Machine-learning estimates, not calculations

At the surrogate HSE06 level, the Cd-on-Hf substitution in the first coordination shell of interstitial Ni in polar orthorhombic HfO2 shows a neutral complex dissociation energy of 4.85 eV.
At the surrogate HSE06 level, O substituting for C paired with a Mn atom at an interstitial site in 4H-SiC (space group P63mc) shows a pair binding energy at total charge +1 of 1.79 eV.